crystal & theory & remark & result \\
\hline
amorphous SiO$_2$–Al$_2$O$_3$–La$_2$O$_3$ (83 mol% SiO$_2$, 9.9 mol% Al$_2$O$_3$, 7 mol% La$_2$O$_3$) & ML-DFT-HSE06 & a learned potential made the glass & predicted E$_g$ (with band tails) 5.74 eV \\
amorphous La49Sr30Si21 oxide & ML-DFT-r2SCAN & a learned potential made the glass & predicted E$_g$ (with band tails) 3.91 eV \\
amorphous Al$_2$O$_3$–SiO$_2$–Y$_2$O$_3$ (43.7 mol% Al$_2$O$_3$, 51.9 mol% SiO$_2$, 4.4 mol% Y$_2$O$_3$) & ML-DFT-r2SCAN & a learned potential made the glass & predicted E$_g$ (with band tails) 4.44 eV \\
amorphous Al$_{0.55}$Si$_{0.34}$Sc$_{0.06}$Ti$_{0.05}$O$_{1.03}$N$_{0.44}$ & ML-DFT-r2SCAN & a learned potential made the glass & predicted E$_g$ (with band tails) 2.54 eV \\
amorphous Si$_{0.81}$Ti$_{0.19}$O$_{1.29}$N$_{0.48}$ & ML-DFT-r2SCAN & a learned potential made the glass & predicted E$_g$ (with band tails) 2.04 eV \\
amorphous Sb74Sr26 oxide & ML-DFT-HSE06 & a learned potential made the glass & predicted E$_g$ (with band tails) 3.73 eV \\
amorphous As26Si7Te61S6 & ML-r²SCAN+D3 & a learned potential made the glass & predicted E$_{gap}$ (excl. tail states) 1.08 eV \\
amorphous Ga$_{13}$As$_{24}$Se$_{63}$ (at.%) & ML-DFT-HSE06 & a learned potential made the glass & predicted E$_{gap}$ (excl. tail states) 2.07 eV \\
amorphous SiO$_2$–SrO (59 mol% SiO$_2$, 41 mol% SrO) & ML-DFT-r2SCAN & a learned potential made the glass & predicted E$_g$ (with band tails) 4.29 eV \\
amorphous Al$_2$O$_3$–Y$_2$O$_3$–Sc$_2$O$_3$–SiO$_2$ (46.9 mol% Al$_2$O$_3$, 15.9 mol% Y$_2$O$_3$, 14.2 mol% Sc$_2$O$_3$, 23 mol% SiO$_2$) & ML-DFT-HSE06 & a learned potential made the glass & predicted E$_g$ (with band tails) 5.46 eV \\
amorphous Se76La10Mg7Ta7 oxide & ML-DFT-r2SCAN & a learned potential made the glass & predicted E$_g$ (with band tails) 3.17 eV \\
amorphous Al$_{0.72}$Si$_{0.24}$Y$_{0.04}$O$_{0.86}$N$_{0.51}$ & ML-DFT-r2SCAN & a learned potential made the glass & predicted E$_g$ (with band tails) 3.22 eV \\
amorphous Si$_{0.63}$Sc$_{0.29}$Y$_{0.08}$O$_{1.66}$N$_{0.11}$ & ML-DFT-HSE06 & a learned potential made the glass & predicted E$_g$ (with band tails) 5.03 eV \\
amorphous Al$_2$O$_3$–SiO$_2$–La$_2$O$_3$ (59 mol% Al$_2$O$_3$, 36.1 mol% SiO$_2$, 4.9 mol% La$_2$O$_3$) & ML-DFT-HSE06 & a learned potential made the glass & predicted E$_g$ (with band tails) 5.46 eV \\
amorphous As$_{11}$Sb$_{25}$Te$_{64}$ (at.%) & ML-DFT-HSE06 & a learned potential made the glass & predicted E$_{gap}$ (excl. tail states) 1.16 eV \\
amorphous Ga$_{12}$Si$_{23}$As$_9$Te$_{56}$ (at.%) & ML-r²SCAN+D3 & a learned potential made the glass & predicted E$_{gap}$ (excl. tail states) 1.28 eV \\